At the ML-PBE0 level, Ba4CaZnSi8B4O28 in Cm shows an enthalpy of formation of -2.94 eV atom⁻¹. At the ML-r2SCAN level, Cd3ZnSe4 in I-42m, No. 121 shows a B0 of 55 GPa. At the ML-r²SCAN with HSE06 band edges level, hafnium on the iodine site (HfI) in β-HfNI (in the growth that favours it most) (remark: further charges may be stable) shows a defect formation energy at mid-gap of 2.70 eV. At the ML-r2SCAN level, Ga2YLa in Amm2, No. 38 shows a B0 of 60 GPa.